| crystal | symmetry | theory | incompressibility [GPa] |
|---|---|---|---|
| Ba8Ag2In | C2/m | ML-DFT (r2SCAN) | 12.9 |
| PdTh2Se4 | Fdd2 | ML-r2SCAN+rVV10 | 79 |
| anticotunnite Mg2Ge | - | ML-DFT (r2SCAN) | 54 |
| LiZn24Ni7O32 | P4/mmm | ML-r2SCAN+U | 184 |
| Ta12Al3AuSe2S3 | P-3m1 | ML-DFT (r2SCAN) | 79 |
| Pb4PtIr3Y14 | R-3m | ML-DFT (r2SCAN) | 67 |
| AuGa2Te6 | Cmm2 | ML-r2SCAN+rVV10 | 28.9 |
| CsCd4CuTa2Nb4O20 | Pm | ML-DFT (r2SCAN) | 110 |
| Ta4Pt5Sn5 | C2 | ML-DFT (r2SCAN) | 158 |
| SrAu5Hg | I-4m2 | ML-DFT (r2SCAN) | 95 |
| CrPd12Ag3 | P4/mmm | ML-DFT (r2SCAN) | 163 |
| MgAgAu2Ga2 | P-1 | ML-DFT (r2SCAN) | 90 |
| NaTi2SbO6 | P4mm | ML-DFT (r2SCAN) | 66 |
| RbCe2I5 | P-1 | ML-r2SCAN+rVV10 | 14.1 |
| ZrMn2C3 | Immm | ML-DFT (r2SCAN) | 225 |
| Rb3GaO4 | I4/mmm | ML-DFT (r2SCAN) | 38.4 |
| Ba16Hf3O20 | C2/m | ML-DFT (r2SCAN) | 76 |
| Ba2PrSbO6 | Fm-3m | ML-DFT (r2SCAN) | 134 |
| BaPt3Ga2 | P6/mmm | ML-DFT (r2SCAN) | 132 |
| Rh2TaGe | Fm-3m | ML-DFT (r2SCAN) | 223 |
| As2O5 | C2/c | ML-r2SCAN+rVV10 | 136 |
| W2Pd | P21/m | ML-DFT (r2SCAN) | 277 |
| LuHfO3F | R-3m | ML-DFT (r2SCAN) | 189 |
| La8Y3Au7 | P42/m | ML-DFT (r2SCAN) | 57 |